At the ML-DFT-r2SCAN level, Zr15CrO6N18 (R3) shows an electron effective mass of 3.4 m_e.
At the ML-DFT-r2SCAN level, scheelite VPrO4 shows an electron effective mass of 3.2 m_e.